formula; space group; case; functional; remark; result
InGeS3; P-31m; -; ML-TASK; -; estimated energy band gap 2.2 eV
cesium magnesium chloride Cs2MgCl4; P-1; (001) surface, from the bulk band edges; ML-DFT-HSE06; -; ionization potential 7.2 eV
zirconium titanium bromide Zr6TiBr11; P-1; (100) surface; ML-r2SCAN+rVV10; -; E_surf 0.2 J/m^2
La8CoNiPt2; P2/m; (001) surface; ML-DFT-r2SCAN; -; E_surf 0.7 J/m^2
nickel manganese molybdenum oxide NiMnMo2O8; C2/m; (10-1) surface; ML-r2SCAN+U; -; ionization potential 6.9 eV
Na2Cu2B12O21; Pmm2; -; ML-r2SCAN+U; -; valence-band hole effective mass 13 m0
ordered Ga0.5Al1.5Te3; P1; -; ML-DFT-r2SCAN; -; E_form -0.5 eV per atom
cubic Nb3Ge(110)/cubic HfPdSn(110); -; -; ML-r2SCAN+rVV10; this method failed a lab check; work of separation (WoS) 3.8 J/m^2